Machine-learning estimates for known or invented materials (not first-principles results).

Within ML-DFT (r2SCAN), amorphous Al57La27Zr16 oxide (remark: a learned potential made the glass) is found to have a static dielectric constant of 15.6. Within ML-DFT (r2SCAN), glassy Mg<sub>28</sub>S<sub>33</sub>Si<sub>12</sub>Te<sub>27</sub> (remark: a learned potential made the glass) is found to have a static dielectric constant of 11.2. glassy Sb<sub>16</sub>Se<sub>66</sub>Zn<sub>18</sub> was studied in ML-DFT (r2SCAN) (remark: a learned potential made the glass), where its static dielectric constant equals 17.7. Within ML-DFT (r2SCAN), amorphous Ti63B37 oxide (remark: a learned potential made the glass) is found to have a static dielectric constant of 16.7. amorphous Sc49Y34Al17 oxynitride with 40% N was studied in ML-DFT (r2SCAN) (remark: a learned potential made the glass), where its static dielectric constant equals 20.3. Within ML-DFT (r2SCAN), amorphous Ti44N25B17C14 at 2.261 g/cm³ (remark: a learned potential made the glass) is found to have a static dielectric constant of 15.9. Within ML-DFT (r2SCAN), glassy La<sub>0.64</sub>Lu<sub>0.36</sub>O<sub>1.5</sub> (remark: a learned potential made the glass) is found to have a static dielectric constant of 22.1. amorphous Ba27Zr26Cu26Si21 oxynitride with 38% N was studied in ML-DFT (r2SCAN) (remark: a learned potential made the glass), where its static dielectric constant equals 15.9. Within ML-DFT (r2SCAN), glassy SiLaO<sub>x</sub>N<sub>y</sub> (Si:La = 88:12, O:N = 72:28) (remark: a learned potential made the glass) is found to have a static dielectric constant of 7.45. amorphous B75N25 oxide was studied in ML-DFT (r2SCAN) (remark: a learned potential made the glass), where its static dielectric constant equals 4.54. amorphous La50Ti23Ge14Zr13 oxide was studied in ML-DFT (r2SCAN) (remark: a learned potential made the glass), where its static dielectric constant equals 21.7. glassy Zr<sub>0.62</sub>Hf<sub>0.22</sub>Pb<sub>0.16</sub>O<sub>1.84</sub> was studied in ML-DFT (r2SCAN) (remark: a learned potential made the glass), where its static dielectric constant equals 23.0. glassy Ge<sub>49</sub>N<sub>51</sub> (mass density 2.742 g cm⁻³) was studied in ML-DFT (r2SCAN) (remark: a learned potential made the glass), where its static dielectric constant equals 12.7. amorphous Si64Mg36 oxynitride with 31% N was studied in ML-DFT (r2SCAN) (remark: a learned potential made the glass), where its static dielectric constant equals 7.7. Within ML-DFT (r2SCAN), glassy Ge<sub>0.4</sub>S<sub>0.4</sub>Te<sub>0.2</sub> (remark: a learned potential made the glass) is found to have a static dielectric constant of 14.1. amorphous In43Zn31Al15Mg11 oxide was studied in ML-DFT (r2SCAN) (remark: a learned potential made the glass), where its static dielectric constant equals 13.4. Within ML-DFT (r2SCAN), glassy As<sub>31</sub>Sb<sub>9</sub>Se<sub>25</sub>Si<sub>35</sub> (remark: a learned potential made the glass) is found to have a static dielectric constant of 12.6. glassy Zr<sub>0.5</sub>La<sub>0.3</sub>Ba<sub>0.16</sub>Ge<sub>0.04</sub>O<sub>1.69</sub> was studied in ML-DFT (r2SCAN) (remark: a learned potential made the glass), where its static dielectric constant equals 21.1. glassy Al<sub>0.87</sub>Si<sub>0.08</sub>Hf<sub>0.05</sub>O<sub>1.565</sub> was studied in ML-DFT (r2SCAN) (remark: a learned potential made the glass), where its static dielectric constant equals 8.7. amorphous Ir60Si40 oxide was studied in ML-DFT (r2SCAN) (remark: a learned potential made the glass), where its static dielectric constant equals 8.8. Within ML-DFT (r2SCAN), glassy As<sub>12</sub>Ge<sub>26</sub>S<sub>62</sub> (remark: a learned potential made the glass) is found to have a static dielectric constant of 7.09. glassy Si<sub>0.42</sub>Ge<sub>0.31</sub>Sn<sub>0.27</sub>O<sub>2</sub> was studied in ML-DFT (r2SCAN) (remark: a learned potential made the glass), where its static dielectric constant equals 6.61. Within ML-DFT (r2SCAN), amorphous Si92Al8 oxynitride with 94% N (remark: a learned potential made the glass) is found to have a static dielectric constant of 8.6. amorphous Fe38Ba36Hf26 oxide was studied in ML-DFT (r2SCAN) (remark: a learned potential made the glass), where its static dielectric constant equals 14.4. Within ML-DFT (r2SCAN), glassy Ti<sub>0.76</sub>P<sub>0.24</sub>O<sub>2.12</sub> (remark: a learned potential made the glass) is found to have a static dielectric constant of 19.1. Within ML-DFT (r2SCAN), glassy Y<sub>0.57</sub>Nb<sub>0.43</sub>O<sub>1.93</sub> (remark: a learned potential made the glass) is found to have a static dielectric constant of 21.3. Within ML-DFT (r2SCAN), glassy Te<sub>0.67</sub>Ta<sub>0.33</sub>O<sub>2.165</sub> (remark: a learned potential made the glass) is found to have a static dielectric constant of 22.7. glassy Ga<sub>13</sub>Ge<sub>28</sub>S<sub>10</sub>Se<sub>49</sub> was studied in ML-DFT (r2SCAN) (remark: a learned potential made the glass), where its static dielectric constant equals 13.4. glassy Si<sub>0.51</sub>P<sub>0.25</sub>K<sub>0.24</sub>O<sub>1.765</sub> was studied in ML-DFT (r2SCAN) (remark: a learned potential made the glass), where its static dielectric constant equals 5.10. Within ML-DFT (r2SCAN), glassy Zn<sub>0.56</sub>Ga<sub>0.19</sub>In<sub>0.19</sub>W<sub>0.06</sub>O<sub>1.31</sub> (remark: a learned potential made the glass) is found to have a static dielectric constant of 14.1. Within ML-DFT (r2SCAN), glassy Al<sub>0.66</sub>Si<sub>0.26</sub>La<sub>0.08</sub>O<sub>1.63</sub> (remark: a learned potential made the glass) is found to have a static dielectric constant of 8.5. glassy Ta<sub>0.59</sub>In<sub>0.25</sub>Hf<sub>0.16</sub>O<sub>2.17</sub> was studied in ML-DFT (r2SCAN) (remark: a learned potential made the glass), where its static dielectric constant equals 18.0.